Estimates, from a fitted model

# ML-estimated direct gap [eV]; ML-estimated band gap [electronvolts]; ML-estimated bulk modulus [GPa]; ML-estimated point of fusion [K]
CrGeS3 | 2.07, 1.4, 40.3, 1226
Ge₂Ru | 0.62, 0.36, 169, 1514
ScCuSe2 | 1.60, 1.3, 64, 1495
Fe3Sn2Ag2S8 | 1.27, 1.1, 59, 1136
ZnAl0.78Ga1.22O4 | 5.60, 5.2, 197, 2016
Cu₂P₂Se₆ | 1.59, 1.7, 27.9, 781
Se0.82Te0.18 | 1.37, 1.5, 16.9, 565
BiSe₃ | 0.78, 0.72, 27.6, 816